Machine-learning estimates, not calculations

At the ML-HSE level, a nearest-neighbor Kᵢ–Beᵢ pair in polar orthorhombic HfO₂ in Pca2₁ (remark: shallow levels aren't counted) shows a (+3/+1) thermodynamic transition level above the valence band edge of 4.12 eV.
At the ML-predicted HSE level, a nearest-neighbor Hᵢ–Cuᵢ pair in α-quartz SiO₂ in P3₂21 (remark: shallow levels aren't counted) shows a (0/−2) thermodynamic transition level above the valence band edge of 7.19 eV.
At the ML-estimated HSE level, a nearest-neighbor Mnᵢ–Sn_Zr pair in m-ZrO₂ (remark: shallow levels aren't counted) shows a (+1/0) thermodynamic transition level above the valence band edge of 3.49 eV.
According to ML-estimated HSE, a nearest-neighbor Siᵢ–Nᵢ pair in diamond cubic Si in Fd3̄m (remark: shallow levels aren't counted) has a (+1/−1) thermodynamic transition level above the valence band edge of 1.09 eV.
At the ML-HSE level, a nearest-neighbor Li_Al–C_O pair in theta-Al₂O₃ (remark: shallow levels aren't counted) shows a (+2/0) thermodynamic transition level above the valence band edge of 2.62 eV.